Surrogate-model predictions

Formula, Functional, Remark, Work of separation [J/m^2]
L12 ScRh₃ (110) grown on silica (100) (P4₁2₁2), estimated r2SCAN+rVV10, this method failed a lab check: work of separation, 2.8
bcc cesium (110) grown on cubic MgRh₂O₄ (110), estimated r2SCAN+rVV10, this method failed a lab check: work of separation, 1.8
Cmcm HfGe2(001) on P63/mmc Cd(0001), estimated r2SCAN+rVV10, -, 1.27
P4/mcc NbTe4(110) on P63/mmc Ti2InN(10-10), estimated r2SCAN+rVV10, -, 0.98
α-Ti₃AlC₂ (0001) grown on cubic LaRh₂ (110), estimated r2SCAN+rVV10, -, 4.15
marcasite-type nickel diantimonide (101) grown on cubic yttrium antimonide (100), estimated r2SCAN+rVV10, -, 1.1
orthorhombic perovskite sodium magnesium fluoride (010) grown on 4H silicon carbide (112̄0), estimated r2SCAN+rVV10, -, 1.46
Fm-3m Rh(111) on Pm-3m TmTl(111), estimated r2SCAN+rVV10, -, 3.63
tetragonal tin (101) grown on tin selenide (111) (Cmcm), estimated r2SCAN+rVV10, this method failed a lab check: work of separation, 0.59
tetragonal Mn₂Au (001) grown on chalcopyrite CaGeN₂ (110), estimated r2SCAN+rVV10, this method failed a lab check: work of separation, 2.25
tetragonal tantalum phosphide (001) grown on CsCl-type TbMg (111), estimated r2SCAN+rVV10, -, 3.21
orthorhombic titanium digermanide (001) grown on orthorhombic YGe (010), estimated r2SCAN+rVV10, -, 2.33